Estimates, from a fitted model

# ML-estimated melting point [K]; ML-estimated thermal conductivity λ [W/(m K)]; ML-estimated bulk modulus [gigapascals]; ML-estimated Young's modulus [GPa]; ML-estimated shear modulus [gigapascals]
Zn0.93Eu0.07Se (F-43m) | 1600, 4.68, 61, 69, 26.2
CaCsI3 | 930, 0.57, 13.1, 16.7, 6.7
BaGa2Se6Si (R3) | 1200, 0.65, 39.1, 52, 19.8
Ho2Zn | 1300, 9.8, 54, 72, 28.1
Co4NaSb12 | 1100, 4.07, 90, 122, 49.2
O6ScYb3 | 2600, 4.75, 157, 190, 72
La0.998Ho0.002 | 1200, 12.3, 27.5, 35.6, 14.0
As2Te | 790, 1.76, 45.8, 65, 25.1
CaCu | 850, 89, 35.3, 37.4, 14.6
Tb2V2FeCoO11 | 1600, 2.42, 120, 127, 48.5
Cs3F6Nd | 1200, 0.87, 27.8, 28.6, 10.8
CrF | 1200, 6.0, 64, 73, 29.3
N3BiH6 | 520, 1.89, 18.9, 33.8, 13.6
Tb3Yb | 1300, 4.20, 25.2, 36.0, 14.9
Cs3F6Sm | 1200, 0.89, 27.4, 28.7, 11.0
F4Se | 250, 1.28, 10.8, 17.9, 7.0
Br6CsRbTe | 930, 0.397, 13.5, 16.9, 6.6